A fitted model's guesses for possibly hypothetical materials (not simulated directly):

With ML-DFT (r2SCAN), we obtain for the a-SiO2/a-HfO2 interface with Sm–Zr oxide interlayer (cation ratio 75:25) (remark: a learned potential made the glass; this method failed a lab check; the HfO2 is largely crystalline) a Vth change of -0.396 V. Calculations on the a-SiO2/a-HfO2 interface with In–Gd oxide interlayer (cation ratio 50:50, total cation dose 3.6×10¹⁴ cm⁻²) with ML-DFT (r2SCAN) (remark: a learned potential made the glass; this method failed a lab check; the HfO2 is largely crystalline) yield a Vth change of -0.289 V. With ML-DFT (r2SCAN), we obtain for the a-SiO2/a-HfO2 interface with Mn–Ti oxide interlayer (cation ratio 50:50) (remark: a learned potential made the glass; this method failed a lab check; the HfO2 is largely crystalline) a Vth change of -0.274 V. Calculations on amorphous SiO2/HfO2 with an oxide layer of 75% Ca and 25% Po with ML-DFT (r2SCAN) (remark: a learned potential made the glass; this method failed a lab check; the HfO2 is largely crystalline) yield a Vth change of -0.982 V. Calculations on the a-SiO2/a-HfO2 interface with Nd–Ta oxide interlayer (cation ratio 50:50) with ML-DFT (r2SCAN) (remark: a learned potential made the glass; this method failed a lab check; the HfO2 is largely crystalline) yield a Vth change of -0.300 V. With ML-DFT (r2SCAN), we obtain for the a-SiO2/a-HfO2 interface with Ca–Lu oxide interlayer (cation ratio 75:25) (remark: a learned potential made the glass; this method failed a lab check; the HfO2 is largely crystalline) a Vth change of -0.737 V. Calculations on the a-SiO2/a-HfO2 interface with Ce–V oxide interlayer (cation ratio 50:50) with ML-DFT (r2SCAN) (remark: a learned potential made the glass; this method failed a lab check; the HfO2 is largely crystalline) yield a Vth change of -0.439 V. With ML-DFT (r2SCAN), we obtain for amorphous SiO2/HfO2 with an oxide layer of 75% Ta and 25% Dy (remark: a learned potential made the glass; this method failed a lab check; the HfO2 is largely crystalline) a Vth change of -0.148 V. With ML-DFT (r2SCAN), we obtain for amorphous SiO2/HfO2 with an oxide layer of 75% Th and 25% Eu (remark: a learned potential made the glass; this method failed a lab check; the HfO2 is largely crystalline) a Vth change of -0.401 V. With ML-DFT (r2SCAN), we obtain for the a-SiO2/a-HfO2 interface with Rb–Ca oxide interlayer (cation ratio 75:25) (remark: a learned potential made the glass; this method failed a lab check; the HfO2 is largely crystalline) a Vth change of -1.921 V. Calculations on the a-SiO2/a-HfO2 interface with Li–Th oxide interlayer (cation ratio 75:25) with ML-DFT (r2SCAN) (remark: a learned potential made the glass; this method failed a lab check; the HfO2 is largely crystalline) yield a Vth change of -0.838 V. Calculations on the a-SiO2/a-HfO2 interface with Sn–Ta oxide interlayer (cation ratio 75:25) with ML-DFT (r2SCAN) (remark: a learned potential made the glass; this method failed a lab check; the HfO2 is largely crystalline) yield a Vth change of -0.092 V.